A fitted model's guesses for real and hypothetical materials (not first-principles results):

We ran ML-r2SCAN shifted to the HSE06 gap on Mg8CdHg7S14O2 (#4) and found that its refractive index at long wavelengths is 2.29.